# Learned estimates of DFT results for known or invented materials

ML-DFT (r2SCAN) run on lanthanum iridium oxide LaIrO3 [Pnma], 300 K finished: wave-like tunneling share of κL in percent = 5.2
ML-r2SCAN+rVV10 run on CaB2P2 [P63/mmc], 300 K finished: wave-like tunneling share of κL in percent = 0.8
ML-DFT (r2SCAN) run on Na2BeSiS4 [I-4], 300 K finished: wave-like tunneling share of κL in percent = 12.2
ML-DFT (r2SCAN) run on cadmium indium aluminum sulfide CdInAlS4 [I-4], 300 K finished: wave-like tunneling share of κL in percent = 1.0
ML-DFT (r2SCAN) run on Ce4ZrO10 [R-3m], at 300 K finished: wave-like tunneling share of κL in percent = 8.8
ML-DFT (r2SCAN) run on Rb3CaAg2H9 [R-3], at 300 K finished: wave-like tunneling share of κL in percent = 19.2
ML-r2SCAN+rVV10 run on arsenic(III) telluride [P21/c], 300 K finished: wave-like tunneling share of κL in percent = 5.1
ML-DFT (r2SCAN) run on HgCdSeS [Cc], 300 K finished: wave-like tunneling share of κL in percent = 20.1
ML-DFT (r2SCAN) run on La2Zr2O5Se2 [P1], 300 K finished: wave-like tunneling share of κL in percent = 5.9
ML-r2SCAN+rVV10 run on Cs2TiCl6 [Fm-3m], at 300 K finished: wave-like tunneling share of κL in percent = 13.1
ML-r2SCAN+U+rVV10 run on aluminum oxide AlO2 [P63mc], 300 K finished: wave-like tunneling share of κL in percent = 1.3
ML-DFT (r2SCAN) run on potassium yttrium tetrafluoride [R3], 300 K finished: wave-like tunneling share of κL in percent = 20.1
ML-r2SCAN+rVV10 run on BiGaAl2S6 [C2/c], at 300 K finished: wave-like tunneling share of κL in percent = 15.9
ML-r2SCAN+rVV10 run on CuInSiS4 [I-4], 300 K finished: wave-like tunneling share of κL in percent = 0.8
ML-DFT (r2SCAN) run on lead erbium sulfide PbEr2S4 [Pnma], 300 K finished: wave-like tunneling share of κL in percent = 29.5
ML-DFT (r2SCAN) run on radium copper thorium sulfide RaCu2ThS4 [P-1], 300 K finished: wave-like tunneling share of κL in percent = 12.5
ML-DFT (r2SCAN) run on silver magnesium gallium sulfide AgMg2GaS4 [I-42m], 300 K finished: wave-like tunneling share of κL in percent = 4.0
ML-DFT (r2SCAN) run on SAcF5 [Pbcm], 300 K finished: wave-like tunneling share of κL in percent = 24.5
ML-r2SCAN+rVV10 run on magnesium aluminum iodide MgAl2I8 [C2/m], 300 K finished: wave-like tunneling share of κL in percent = 16.1
ML-r2SCAN+rVV10 run on LaNbOBr4 [C2], 300 K finished: wave-like tunneling share of κL in percent = 4.2
ML-r2SCAN+U run on InCoO3 [Pnma], at 300 K finished: wave-like tunneling share of κL in percent = 6.1
ML-r2SCAN+U run on Ba2CrO4Cl [Pbcm], at 300 K finished: wave-like tunneling share of κL in percent = 15.5
ML-DFT (r2SCAN) run on radium hafnium oxide RaHfO3 [Pm-3m], 300 K finished: wave-like tunneling share of κL in percent = 3.4
ML-r2SCAN+rVV10 run on thallium titanium chloride Tl2TiCl6 [Fm-3m], 300 K finished: wave-like tunneling share of κL in percent = 32.5